Surrogate-model predictions

| Crystal | Functional | Remark | Work of separation [J/m²] |
|---|---|---|---|
| Cu2SnTe3 (010) (Imm2) grown on NbRuSb (110) (F-43m) | ML-r2SCAN+rVV10 | this method failed a lab check: work of separation | 2.1 |
| LiZn (111) (Fd-3m) grown on TiSi2 (021) (Cmcm) | ML-r2SCAN+rVV10 | - | 1.8 |
| TiO2 (101) (P4_2/mnm) grown on YFeO3 (110) (Pnma) | ML-r2SCAN+rVV10 | - | 2.2 |
| ZnTe (100) (F-43m) grown on PbClF (001) (P4/nmm) | ML-r2SCAN+rVV10 | - | 0.2 |
| bismite-structured Bi2O3 (010) with an Al (001) overlayer | ML-r2SCAN+rVV10 | this method failed a lab check: a work of adhesion's change between two substrates | 1.1 |
| Nb2B3 (010) (Cmcm) grown on WTe2 (001) (Pmn2_1) | ML-r2SCAN+rVV10 | - | 1.7 |
| I-42d AgInS2(101) on P63/mmc WSe2(0001) | ML-r2SCAN+rVV10 | - | 0.3 |
| Fd-3m ScNi2(111) on Pm-3n W(111) | ML-r2SCAN+rVV10 | - | 5.1 |
| YGe (010) (Cmcm) grown on Cu2S (100) (P4_32_12) | ML-r2SCAN+rVV10 | this method failed a lab check: work of separation | 1.8 |
| ZnO2H2 (001) (P2_12_12_1) grown on CaSb2O6 (11-20) (P-31m) | ML-r2SCAN+rVV10 | - | 1.9 |
| ThSe (100) (Fm-3m) grown on ErMg (100) (Pm-3m) | ML-r2SCAN+rVV10 | - | 1.5 |
| GaSb (111)B (F-43m) grown on ThSe2 (001) (Pnma) | ML-r2SCAN+rVV10 | - | 1 |
| Mo-terminated CuAl2-structured Mo2B (001) with a Ni (111) overlayer | ML-r2SCAN+rVV10 | this method has passed no lab check, and failed one on pairs that react | 4.9 |
| V-terminated aluminium diboride-structured VB2 (0001) with a Pt (001) overlayer | ML-r2SCAN+rVV10 | this method has passed no lab check, and failed one on pairs that react | 6.2 |
| Nb3Al2C (100) (P4_132) grown on YB2 (10-11) (P6/mmm) | ML-r2SCAN+rVV10 | - | 3.9 |
| P63mc CdS(11-20) on I4/mmm Sr4As2O(001) | ML-r2SCAN+rVV10 | - | 1.2 |